## Mg₆N₃IBr₂ (P3̄m1)
ML-r2SCAN results
hole effective mass: 1.80 mₑ